* VRh/GaAs(110) Schottky contact: ML-r2SCAN meta-GGA interface energy 0.49 J m-2
* TmZn2Bi3S8 (No. 102), temperature: 300: ML-r2SCAN+rVV10 average lattice thermal conductivity κL at 300 K without isotope scattering (Boltzmann transport equation, r2SCAN) 1.62 W/m-K